Surrogate-model predictions

According to ML-HSE06, the Cu interstitial and a single Ca atom replacing Ga on neighbouring sites in alpha-GaN (remark: shallow levels aren't counted) has a +1/0 charge-state transition energy above the VBM of 1.18 eV.

According to estimated HSE06, the N_O-Y_In complex in crystalline InGaZnO4, with Ga and Zn ordered in rows has a reaction energy gain for N_O(+4) + Y_In(0) → N_O–Y_In(+4) of -0.29 eV.

At the ML-HSE06 level, Cu at an interstitial site and Cl substituting for O on neighbouring sites in corundum (Al2O3) (remark: shallow levels aren't counted) shows a position of the +3/+2 level above the VBM of 2.29 eV.

At the estimated HSE06 level, the nearest-neighbour pair of In on the Zn sublattice and Ti on the Zn sublattice in zinc-blende ZnS (space group F-43m) shows a binding energy for E_F pinned at the valence band's top of -0.75 eV.

At the ML-HSE06 level, O at an interstitial site in the first coordination shell of Al on the Si sublattice in alpha-quartz SiO2 (remark: shallow levels aren't counted) shows a ε(+2/+1) referenced to the valence band edge of 0.24 eV.

At the ML-estimated HSE06 level, Cu on Hf's site next to Na on Hf's site in monoclinic HfO2 shows an energy released by the reaction Cu_Hf(-1) + Na_Hf(-3) → Cu_Hf–Na_Hf(-4) of 0.25 eV.

According to ML-estimated HSE06, a single C atom replacing As as a nearest neighbour of substitutional Ta on the Ga site in zinc-blende GaAs (remark: shallow levels aren't counted) has a transition level above valence band (+1/0) of 0.89 eV.

According to ML-predicted HSE06, the Sn_B-K_i pair in bulk hexagonal BN (remark: shallow levels aren't counted) has a -1/-2 level relative to the VBM of 5.48 eV.

According to surrogate HSE06, Mg on Si's site next to Pt on Si's site in 4H-SiC (remark: shallow levels aren't counted) has a transition level below conduction band (+1/0) of 2.83 eV.

At the surrogate HSE06 level, manganese at an aluminum site next to niobium in place of one aluminum atom in wurtzite AlN shows a binding energy of the +2 complex of 0.21 eV.

At the ML-estimated r2SCAN level, the +4 state of W on interstitial sites in YOF (rhombohedral) shows an activation energy for migration of 2.08 eV.

At the ML-predicted HSE06 level, the Zn-on-Ga substitution and B on the Ga sublattice side by side in beta-Ga2O3 shows a binding energy (Fermi level at the host's own trapped hole's level) of 0.23 eV.

At the ML-estimated HSE06 level, the Al_Zn-Sc_Zn pair in zincite (ZnO) shows a binding energy of the +2 complex of -0.45 eV.

At the ML-HSE06 level, the In_Hf-La_Hf complex in Hf0.5Zr0.5O2 in hafnia's polar orthorhombic form, with Hf and Zr in alternate (001) planes (remark: shallow levels aren't counted) shows a ε(+1/0) referenced to the valence band edge of 0.57 eV.

According to ML-predicted HSE06, substitutional N on the F sublattice diffusing with a F vacancy in charge state -1 in CaF2 (fluorite-type) has a migration barrier of 1.4 eV.

According to ML-estimated HSE06, interstitial K immediately neighbouring the Fe_Zr substitutional defect in monoclinic ZrO2 (space group P21/c) has a binding energy of the neutral pair of 4.6 eV.

At the surrogate HSE06 level, a complex of Se on the O site and Ta on the Sr site in tetragonal SrTiO3 (space group I4/mcm) shows a binding energy of the pair in charge state +5 of 0.25 eV.

According to ML-predicted HSE06, Zn replacing an Al atom beside a Re atom occupying an Al site in rhombohedral perovskite LaAlO3 has a binding energy with pair and constituents neutral of 3.79 eV.

At the ML-estimated HSE06 level, a complex of N occupying one O site and the Sc_Si substitutional defect at nearest-neighbour separation in sinoite (Si2N2O) (remark: shallow levels aren't counted) shows a transition level for 0/-1 relative to the VBM of 1.87 eV.

At the estimated HSE06 level, interstitial H next to interstitial Ni in SiGe, ordered as zinc blende (the real alloy is random) (remark: shallow levels aren't counted) shows a transition level above valence band (+1/0) of 0.43 eV.

According to ML-predicted HSE06, C on La's site next to interstitial K in hexagonal La2O3 (remark: shallow levels aren't counted) has a ε(-3/-4) − E_V of 4.18 eV.

At the ML-HSE06 level, the nearest-neighbour configuration of a single Co interstitial and the K-on-Sc substitution in cubic Sc2O3 (space group Ia-3) (remark: shallow levels aren't counted) shows a ε(0/-1) referenced to the valence band edge of 3.39 eV.

According to ML-r2SCAN, C(i) carrying total charge 0 in SnO2 (space group P42/mnm) (rutile) has a migration enthalpy of 1.51 eV.

According to estimated HSE06, a complex of Bi at a Ge site and a vacancy on the Ge site in diamond-cubic Ge (remark: shallow levels aren't counted) has a ε(-2/-3) − E_V of 0.6 eV.

According to ML-HSE06, the Be_C-Li_C complex in diamond (C) has a charge-conserving binding energy for Be_C(-2) + Li_C(-1) → Be_C–Li_C(-3) of 1.06 eV.

According to estimated r2SCAN, the 0 state of interstitial Ar in HfSiO4 (space group I41/amd) (zircon-type) has a migration barrier of 0.17 eV.

According to ML-estimated HSE06, substitutional Mo on the W sublattice paired with Nb at a W site in bulk 2H-WS2 has a neutral binding energy of -0.17 eV.

According to estimated HSE06, a nearest-neighbor pair of Na on the Si site and Ag replacing a Si atom in beta-Si3N4 (space group P63/m) has a binding energy for Ag_Si(-1) + Na_Si(0) → Ag_Si–Na_Si(-1) of 1.48 eV.

At the ML-estimated r2SCAN level, Lu(N) diffusing via V(N) in TaN (WC-type) shows an energy barrier for diffusion (excluding formation) of 4.85 eV.

At the estimated HSE06 level, La_Zn bound to a nearest-neighbour Zn vacancy, q = -1 in ZnSe (space group F-43m) (zinc-blende) shows a migration barrier of 1.83 eV.

At the ML-predicted HSE06 level, W(i) [+3] in ZnTe (space group F-43m) (zinc-blende) shows a migration energy of 1.55 eV.

At the ML-r2SCAN level, Ta-site B with an adjacent Ta vacancy in Ta (bcc) shows a migration barrier of 1.15 eV.